Estimates, from a fitted model

Columns: ML-estimated high-frequency dielectric constant; ML-estimated band gap [electron-volts]
CdCu3Sn4O12 = 4.71, 2.2
Rh2Se3 = 23.1, 0.53
Y2MnBeO6 = 4.71, 2.3
Ca5Ge2CO11 = 2.91, 5.6
LaBe3Cl3I6 = 3.62, 4.3
KCl0.95I0.05 = 2.21, 7.9
Co(BiF4)F = 2.71, 3.9
YbMg2Sn2P5 = 9.4, 1.2
Ga0.342Al0.12B0.038PIn0.5 = 9.0, 2.0
AgV2O5 = 6.0, 1.6
TeCl2 (#62) = 5.0, 2.4
WS3 (#14) = 8.4, 1.6
FBr = 3.67, 2.7
V2Sr2Se2O11 = 3.65, 3.0
K3Pr4N2Cl6I3 = 3.78, 3.0
CaPrGaO4 = 3.86, 4.8
YSbO4 = 3.76, 4.3
La3ONSe2 = 6.1, 2.3
Ge0.98Cr0.02Te = 40.0, 0.65
Cs3Li3ZnF8 = 2.10, 8.8
Sc4P2Se9 = 8.1, 1.4
Si(B3O5)4 = 2.48, 7.5
MnZnGa4Se8 = 6.5, 2.4
TiAg2TeS5 = 7.8, 1.4
Sr18SnTe5Se15 = 5.2, 2.9
Fe2.51Al0.2522Eu0.0078O4 = 5.8, 2.2
Al0.63In0.37N = 4.81, 3.4
Cr0.67Se0.8S1.2 = 10.0, 0.9
SrPrGaO4 = 4.06, 4.7
Mg0.87Fe0.13O = 3.21, 3.8
Cu1.222In5.187Se5.3137Sn2.2773 = 12.4, 0.8